Approximate values from a learned model for known or invented materials.

We ran ML-r2SCAN+rVV10 on Ni<sub>2</sub>Ge(101) on GaAsO<sub>4</sub>(0001) (remark: this method failed a lab check) and found that its work of separation is 1.3 J/m².